These calculated values have been blurred a little, so none is exact.

Here the segregation energy (from the interior of Si) for the oxygen interstitial defect at the interface formed by Si₀.₅Ge₀.₅ on the (001) face of silicon (0.84×10¹⁴ per cm²) (remark: the alloy is an ordered stand-in) is given by approximate r2SCAN as -0.1 eV.
With approximate HSE06, the metastable transition level below conduction band (+4/+3) for S on O's site next to S on O's site in β-Ga2O3 (C2/m) (remark: S_O–S_O(+4) may not be converged; the host may rearrange around S_O–S_O(+4)) is about 3.05 eV.
Going by approximate HSE06, the segregation energy (from the interior of In0.5Ga0.5As) for P in place of As at the interface of In0.5Al0.5As on In0.5Ga0.5As(001) (1.44×10¹⁴ per cm²) should be -0.07 eV.
If you need the segregation energy (from the interior of Ge) for the fluorine interstitial defect at the interface formed by GaAs on the (001) face of germanium (1.55×10¹⁴ per cm²), approximate r2SCAN gives -0.5 eV.
With approximate r2SCAN, the top of the highest hop in which the guest moves for As migration by the vacancy mechanism in SiC (F-43m, 3C, on Si's site, paired with a vacancy of Si, charge +1) (remark: In r2SCAN the search met a form with two or more host atoms on other elements' sites, 2.7 eV under the path's top; The program warned of excitonic_instability at the lowest form or on the highest hop, so an electronic state may not be the lowest; At the highest saddle the closed shell isn't the lowest electronic state; If the spin changes on the way, to 2 unpaired electrons, the barrier in r2SCAN could be as low as 5.59 eV; If the spin changes on the way, to 2 unpaired electrons, the barrier in HSE06 could be as low as 6.25 eV) is 6.48 eV.
For a Zn(Al)-Ge(Al) pair in corundum (alumina), the metastable transition level above valence band (-2/-3) expected from approximate PBE0 is about 8.88 eV.
Evaluating the segregation energy (from the interior of Si0.75Ge0.25) for Zn_Ge or Zn_Si at the Si₀.₇₅Ge₀.₂₅/Si(001) interface (0.84×10¹⁴ per cm²) (remark: the alloy is an ordered stand-in) with approximate r2SCAN gives about 0.06 eV.
In the case of a Va(Zr)-F(O) pair in HfZrO₄ (HZO) (No. 7, an ordered alloy) (remark: F_O–v_Zr can rearrange into a lower defect), the metastable transition level above valence band (-2/-3) from approximate r2SCAN is 0.39 eV.
At the approximate HSE06 level, the segregation energy (from the interior of Si0.5Ge0.5) for N in place of Ge or Si at the interface of Si0.5Ge0.5 on Si(001) (1.69×10¹⁴ per cm²) (remark: another sort of site lies lower; the alloy is an ordered stand-in) is -0.3 eV.
The approximate r²SCAN+rVV10 value of the work of separation for cubic Nb₃Sn(110) grown on orthorhombic Au₂O₃(010) (remark: this method failed a lab check: work of separation) is about 6.22 J/m².
The energy relative to the main interface site (in place of Ge, in the second atomic layer of Si0.5Ge0.5) that approximate HSE06 assigns to Sb in place of Ge or Si at the interface of Si0.5Ge0.5 on Ge(001) (1.55×10¹⁴ per cm²) (remark: the alloy is an ordered stand-in) is about 0.0 eV.
Property: segregation energy from the bulk; system: S for Ge in plane 1 (site 1, with 1 Ti and 4 Ge as neighbours) at a contact of amorphous Ti0.50Ge0.50 on Ge, sample 1; approximate r²SCAN (VASP, relaxed) value: about -2.0 eV.
In the case of Si/Si0.5Ge0.5 on Si0.75Ge0.25(001), the hole barrier from the first layer into the second from approximate HSE06+SOC is -0.2 eV.
The approximate HSE06 binding energy (positive if they attract) (between neutral defects) for a Mg(Ga)-Ge(Ga) pair in GaN (gallium nitride) is 3.41 eV.
